Surrogate-model predictions for possibly hypothetical materials.

According to ML-r²SCAN, a film of ZrOs2 on diamond (001) has an interface energy of 3.69 J/m².
At the ML-r²SCAN level, a film of La2Ni3 on β-Ga2O3 (100) shows an interface energy of -3.63 J/m².